Estimates, from a fitted model

Columns: ML-estimated thermal conductivity [W/(m K)]; ML-estimated volume per atom [Å³]; ML-estimated volume modulus [GPa]; ML-estimated Young's modulus [gigapascals]; ML-estimated energy of formation [eV/atom]
Sc0.91Yb0.09BO3: 12.5 10.36 167 199 -3.36
HfNiN: 15.0 11.55 224 287 -1.20
Cs3PtCl5: 0.56 34.8 12.3 15.2 -1.74
Na2HfTeO6 (R3): 3.45 11.94 133 200 -2.32
Ca3CuSe2S2: 1.70 22.7 55 70 -1.79
Pd4GdB3O10: 5.1 11.38 126 116 -1.97
KLi2VO4: 2.30 13.06 46.0 56 -2.46
In2CuTe3: 2.66 31.4 36.0 46.0 -0.34
Cu0.88Ag0.1InTe1.96Se0.04: 2.35 29.8 41.8 50.1 -0.33
TbZrAs: 10.4 22.3 91 127 -1.16
LaTbSe2O: 1.66 22.8 79 91 -2.82
NaRhAg: 34.9 18.24 85 88 0.03
Dy2Cd3Sn3As5P3: 1.53 25.3 59 67 -0.47
Al2F4S: 4.42 12.62 71 126 -3.31
MgCuPtF8: 2.29 12.19 35.2 60 -2.19
Cs2Rb6Ba9Sm2S16: 0.74 33.6 30.2 40.1 -1.99
Li2BaGeO4: 2.95 12.96 79 106 -2.53
Hg0.41Cd0.59Te (F-43m): 1.14 33.7 39.7 38.5 -0.36
Na9InN4: 3.07 18.06 42.1 52 -0.13
SrFCaPS3: 1.20 21.7 43.5 58 -2.06
CsPb0.8Sn0.2I3: 0.250 46.4 13.1 18.3 -1.06
SrGa2GeO6: 2.99 12.60 111 144 -2.43
SrP6PbO18: 1.80 13.45 48.8 71 -2.38
Zr0.4Ti0.6SbCo: 13.0 17.64 133 194 -0.70